compound  symmetry  functional  bulk modulus [GPa]
monoclinic yttrium polyphosphate  P21/m, no. 11  ML-DFT (r2SCAN)  49.5
triclinic Sc2SiSe5  P-1, no. 2  ML-r2SCAN+rVV10  34.4
La4Co3Ni  Pmm2  ML-DFT (r2SCAN)  46.6
tetragonal Ba4Zr2TaGa2O13  P4/mmm, no. 123  ML-DFT (r2SCAN)  170